Predictions of a model fitted to DFT (not simulated directly).

ML-DFT-r2SCAN run on monoclinic calcium tin arsenide Ca₅Sn₂As₆ (P2/m, No. 10) finished: electron polaron mass = 0.19 m_e
ML-DFT-r2SCAN run on orthorhombic intermetallic CaZrVPt₂ (Cmme, No. 67) finished: elastic constant (C13) = 87 GPa
ML-HSE06 + SOC run on junction between GaAs₁₋ₓPₓ (x = 0.25) and In₀.₁₈₇₅Al₀.₅₆₂₅Ga₀.₂₅As on a (001) GaAs substrate finished: estimated first layer's gap = 1.5 eV
ML-DFT-r2SCAN run on monoclinic intermetallic MgRh₂Zn₈ (C2/m, No. 12) finished: sunlight absorbed by an opaque piece = 35 %
ML-DFT-r2SCAN run on tetragonal intermetallic CrRh₂Ir₅ (I4/mmm, No. 139) finished: reflectance (633 nm) = 73 %
ML-DFT-r2SCAN run on triclinic intermetallic NbCu₆HgPd₆ (P-1, No. 2) finished: interband ε2 (2 eV) = 30
ML-DFT-r2SCAN run on tetragonal calcium actinium nickel oxide Ca₃₅AcNi₇O₁₅ (P4mm, No. 99) finished: largest atomic moment = 0.34 μB
ML-DFT-r2SCAN run on CoPd6Ni (P4/mmm) finished: mean interband ε2 from 800 to 2500 nm = 47
ML-DFT-r2SCAN run on HfLaAu4 (Immm) finished: absorption of a small sphere in water (700 to 1350 nm) = 6.2 μm²/μm³
ML-r2SCAN with HSE06 band edges run on monoclinic hafnium tin oxide Hf₃SnO₈ (P2, No. 3), Al replacing Hf, in the growth regime where the defect forms most readily (remark: further charges may be stable) finished: formation energy with Fermi level at valence band top (charge +1) = 1.5 eV
ML-r2SCAN+rVV10 and r2SCAN run on CuGaSiTe4 (I-4) finished: elastic constant (C44) = 33 GPa
ML-DFT-r2SCAN run on tetragonal intermetallic SrLaPtIn₂ (P4/nmm, No. 129) finished: permittivity at 633 nm (ε2) = 16
ML-r2SCAN+U shifted to the HSE06 gap run on triclinic Zn₂CrAsO₆ (P-1, No. 2) finished: onset of direct absorption at 1 per μm = 3.9 eV
ML-r2SCAN+U run on rhombohedral vanadium cobalt oxide V₃CoO₆ (R3, No. 146) finished: log moment slope with log volume = 0.3
ML-DFT-r2SCAN run on orthorhombic barium germanide BaGe₅ (Imma, No. 74) finished: highest plasma frequency = 7.2 eV
ML-r2SCAN shifted to the HSE06 gap run on monoclinic P₃TaO₉ (Cc, No. 9) finished: estimated onset above band gap = 0.08 eV
ML-DFT-r2SCAN run on tetragonal intermetallic Ca₂Mo₄Ga₃Sn (P-4m2, No. 115) finished: interband ε2 (0.75 eV) = 29
ML-r2SCAN shifted to the HSE06 gap run on Sr3BiAlO6 (P21/c) finished: refractive index at long wavelengths = 2.0
ML-r2SCAN+rVV10 run on monoclinic C₇H₆ClN₅ (P2₁/c, No. 14) finished: distance to the next conduction band = 0.0 eV
ML-r2SCAN+rVV10 and r2SCAN run on LiMnIrH6 (F-43m) finished: strongest infrared line's intensity = 2850 km/mol
ML-DFT-r2SCAN run on orthorhombic aluminum iron carbide AlFeC₂ (Amm2, No. 38) finished: resistivity times mean free path = 29 ×10⁻¹⁶ Ω m²
ML-DFT-r2SCAN run on Zr3Pd4B3 (P321) finished: elastic constant (C13) = 152 GPa
ML-DFT-r2SCAN run on Mg15Y48CrN16 (Fmm2) finished: size of the spin polarisation at Fermi level = 5 %
ML-DFT-r2SCAN run on cubic intermetallic TiZnMnCo (F-43m, No. 216) finished: interband ε2 (0.5 eV) = 39